Estimates for ideal, clean interfaces

| formula | functional | W_sep [J/m²] |
|---|---|---|
| copper indium diselenide (110) grown on zinc tin arsenide (110) | surrogate r2SCAN+rVV10 | 1.28 |
| I-43m Pd16S7(110) on I-42m V3S(110) | surrogate r2SCAN+rVV10 | 2.96 |